We used a machine-learned model to estimate what the named method would give for every value below; these are not calculations or measurements. Some random noise has been added.

The short answer is that the ML-predicted DFT-HSE06 binding energy (positive if they attract) (between neutral defects) for a complex of strontium substituting for indium and interstitial ruthenium in bixbyite In2O3 (Ia-3) is 3.6 eV.
We report the ML-predicted DFT-HSE06 attachment energy (one extra neutral interstitial joining a neutral cluster, positive if bound) for a vacancy whose nearest neighbours include one As in germanium (Ge) with the F interstitial attached as 2.0 eV.
The interfacial work of separation (both surfaces relaxed, impurity retained by the one that binds it more strongly) that ML-predicted r2SCAN+rVV10 assigns to the Bi(0001)/tungsten carbide-type TaN(10-10) boundary decorated with Cl at 8.9 atoms per nm² (remark: this method has passed no lab check, and failed one on pairs that react) is about 0.6 J/m².
For the interfacial work of separation (both surfaces relaxed, impurity retained by the one that binds it more strongly) of the NiAl(110)/baddeleyite-type HfO2(111) junction incorporating B at 13.0 atoms per nm² (remark: not checked against measurements), ML-predicted DFT-r2SCAN yields about 0.86 J/m².
Checked the ML-predicted DFT-r2SCAN segregation energy per atom (most stable interface position minus a position inside the semiconductor) for Ni at an interstitial site placed at the Y2Au-on-Si(001) interface (remark: an idealized interface) and got -1.8 eV.
In this work, the E$_{b}$ for neutral pair from neutral constituents (energy released on pairing) for In on Ge's site next to interstitial Pt in diamond-cubic Ge (Fd-3m) at the ML-predicted DFT-HSE06 level is about 0.9 eV.
